{"formula": "Zn3Al2Se6", "sg": "R3, rhombohedral", "case": "H interstitial defect (H_i)", "xc": "an ML model of the study of a defect (r2SCAN+rVV10, against HSE06's band edges)", "remark": "further charges may be stable", "E_form (mid-gap Fermi level, growth conditions favoring the defect) [eV]": 1.67}
{"formula": "BaCuSi2P3", "sg": "P21/m", "case": "O on P's site, in the growth that favours it most", "xc": "ML-r2SCAN with HSE06 band edges", "remark": "further charges may be stable", "formation energy with the Fermi level at midgap [eV]": 1.93}
{"formula": "WMoO6", "sg": "Pc", "case": "Si on O's site, in the growth that favours it most", "xc": "ML-r2SCAN with HSE06 band edges", "remark": "further charges may be stable", "formation energy with the Fermi level at midgap [eV]": 0.88}
{"formula": "CdAlAsSe", "sg": "R3m, rhombohedral", "case": "Dy substituting for Cd (DyCd)", "xc": "an ML model of the study of a defect (r2SCAN+rVV10, against HSE06's band edges, with one trapped carrier's self-interaction removed)", "remark": "further charges may be stable", "E_form (mid-gap Fermi level, growth conditions favoring the defect) [eV]": 1.33}
{"formula": "MgGa2Te2S2", "sg": "R-3m", "case": "Mg vacancy, in the growth that favours it most", "xc": "ML-r2SCAN+rVV10 with HSE06 band edges", "remark": "further charges may be stable", "formation energy with the Fermi level at midgap [eV]": 2.05}
{"formula": "dimagnesium tricarbide (Mg2C3)", "sg": "C2/m, monoclinic", "case": "P substituting for C (PC), in the growth that favours it most", "xc": "ML-r2SCAN with HSE06 band edges", "remark": "further charges may be stable", "formation energy with the Fermi level at midgap [eV]": 2.66}
{"formula": "Ac2RuO6", "sg": "P21/c", "case": "Ru vacancy, in the growth that favours it most", "xc": "ML-r2SCAN with HSE06 band edges", "remark": "further charges may be stable", "formation energy with the Fermi level at midgap [eV]": 4.17}
{"formula": "Ag2ZnSnTeSe3", "sg": "Cm, monoclinic", "case": "Na interstitial defect (Na_i)", "xc": "an ML model of the study of a defect (r2SCAN+rVV10, against HSE06's band edges)", "remark": "further charges may be stable", "E_form (mid-gap Fermi level, growth conditions favoring the defect) [eV]": 0.86}
{"formula": "ordered MgSe0.5S0.5", "sg": "P-4m2, tetragonal", "case": "P substituting for S (PS), in the growth that favours it most", "xc": "ML-r2SCAN+rVV10 with HSE06 band edges", "remark": "further charges may be stable", "formation energy with the Fermi level at midgap [eV]": 1.26}
{"formula": "Na6AlZn3Si3RhO15", "sg": "Pna21, orthorhombic", "case": "Tb substituting for Na (TbNa), in the growth that favours it most", "xc": "ML-r2SCAN+rVV10 with HSE06 band edges", "remark": "further charges may be stable", "formation energy with the Fermi level at midgap [eV]": 2.53}
{"formula": "SrCuGaP2", "sg": "Imma, orthorhombic", "case": "Ag substituting for Sr (AgSr)", "xc": "an ML model of the study of a defect (r2SCAN+rVV10, against HSE06's band edges)", "remark": "further charges may be stable", "E_form (mid-gap Fermi level, growth conditions favoring the defect) [eV]": 1.01}
{"formula": "AgInSeS", "sg": "Cc", "case": "N on S's site, in the growth that favours it most", "xc": "ML-r2SCAN+rVV10 with HSE06 band edges", "remark": "further charges may be stable", "formation energy with the Fermi level at midgap [eV]": 3.47}
{"formula": "Ca5Si2N6", "sg": "C2/m, monoclinic", "case": "interstitial N (N_i), in the growth that favours it most", "xc": "ML-r2SCAN with HSE06 band edges", "remark": "further charges may be stable", "formation energy with the Fermi level at midgap [eV]": 2.23}
{"formula": "Cu2ZnSiSe2S2", "sg": "C2, monoclinic", "case": "N substituting for S (NS), in the growth that favours it most", "xc": "ML-r2SCAN with HSE06 band edges", "remark": "further charges may be stable", "formation energy with the Fermi level at midgap [eV]": 2.26}
{"formula": "Ag2CdGeS2Se2", "sg": "C2", "case": "In on Cd's site, in the growth that favours it most", "xc": "ML-r2SCAN+rVV10 with HSE06 band edges", "remark": "further charges may be stable", "formation energy with the Fermi level at midgap [eV]": 0.30}
{"formula": "CsGdMgSe3", "sg": "Cmcm, orthorhombic", "case": "Cs vacancy (VCs), in the growth that favours it most", "xc": "ML-r2SCAN+rVV10 with HSE06 band edges", "remark": "further charges may be stable", "formation energy with the Fermi level at midgap [eV]": 0.20}